ML-r2SCAN with HSE06 band edges predicts that a film of VPd2 on AlGaAs2(110) (remark: this method failed a lab check) has an electron injection barrier of 0.92 eV.
ML-r2SCAN+U gives Rb4VF6 [#167] an enthalpy of formation of -2.95 eV atom⁻¹.